Surrogate-model predictions

Calculations on P63/mmc Sr(10-10) on Pm-3m TmAu(100) with ML-predicted r2SCAN+rVV10 yield an interfacial work of separation of 1.97 J/m2.

Calculations on the rhombohedral CaCN2 (01-12)/cubic AlP (100) interface with ML-predicted r2SCAN+rVV10 yield an interfacial work of separation of 1.07 J/m2.